Estimated by a model fitted to DFT

1. 2H-MoS2, Re–Re complex (Re_Mo–Re_Mo): ML-HSE06 hybrid DFT binding energy (positive if bound) for (Re_Mo–Re_Mo)⁰ formed from Re_Mo⁰ + Re_Mo⁰ 0.26 eV
2. α-Al2O3 in R-3c, #167, B–Ca complex (B_Al–Ca_Al): ML-predicted HSE06 hybrid DFT binding energy (positive if bound) for neutral pair from neutral constituents 1.07 eV
3. monoclinic HfO2 in P2_1/c, #14, W–Ni complex (W_Hf–Ni_i): ML-predicted HSE06 hybrid DFT binding energy (positive if bound) for (W_Hf–Ni_i)⁴⁻ formed from W_Hf³⁻ + Ni_i⁻ 1.01 eV
4. monoclinic Ga2O3, Si–Co complex (Si_Ga–Co_i): ML-HSE06 hybrid DFT binding energy (positive if bound) for (Si_Ga–Co_i)³⁺ formed from Si_Ga⁺ + Co_i²⁺ -0.84 eV
5. ordered Hf0.5Zr0.5O2 in Pc, #7, Cr–O complex (Cr_i–O_i), ordered alloy: ML-HSE06 hybrid DFT binding energy (positive if bound) for (Cr_i–O_i)²⁺ formed from Cr_i²⁺ + O_i⁰ 1.09 eV
6. m-ZrO2, B–Li complex (B_Zr–Li_Zr): estimated HSE06 hybrid DFT binding energy (positive if bound) for Fermi level at the host's own trapped hole's level 1.12 eV
7. 2H-WS2 in P63/mmc, Fe on W's site next to In on W's site: ML-predicted HSE06 hybrid DFT binding energy (positive if bound) for neutral pair from neutral constituents 0.08 eV
8. wurtzite AlN, Na–vacancy complex (Na_Al–V_Al): ML-estimated HSE06 hybrid DFT binding energy (positive if bound) for (Na_Al–V_Al)²⁻ formed from Na_Al²⁻ + V_Al⁰ 0.48 eV
9. wurtzite ZnO in P6_3mc, #186, Be–Cr complex (Be_Zn–Cr_i): estimated HSE06 hybrid DFT binding energy (positive if bound) for (Be_Zn–Cr_i)³⁺ formed from Be_Zn⁰ + Cr_i³⁺ 0.76 eV
10. wurtzite GaN, Hf–Fe complex (Hf_Ga–Fe_i): ML-predicted HSE06 hybrid DFT binding energy (positive if bound) for (Hf_Ga–Fe_i)³⁺ formed from Hf_Ga⁺ + Fe_i²⁺ -0.86 eV
11. α-quartz SiO2 in P3_221, #154, Be–S complex (Be_Si–S_O): ML-HSE06 hybrid DFT binding energy (positive if bound) for Fermi energy at the valence band edge 6.73 eV
12. 4H-SiC in P63mc, Ge on C's site next to Sc on Si's site: ML-estimated HSE06 hybrid DFT binding energy (positive if bound) for neutral pair from neutral constituents 0.53 eV
13. rutile TiO2 in P4_2/mnm, #136, Fe–Mg complex (Fe_Ti–Mg_Ti): surrogate HSE06 hybrid DFT binding energy (positive if bound) for (Fe_Ti–Mg_Ti)⁺ formed from Fe_Ti⁺ + Mg_Ti⁰ 0.37 eV
14. cubic InP in F-43m, #216, O–Cu complex (O_P–Cu_i): ML-HSE06 hybrid DFT binding energy (positive if bound) for (O_P–Cu_i)⁺ formed from O_P⁰ + Cu_i⁺ 0.26 eV
15. α-SnO in P4/nmm, #129, F–Ti complex (F_O–Ti_Sn): surrogate HSE06 hybrid DFT binding energy (positive if bound) for neutral pair from neutral constituents 0.01 eV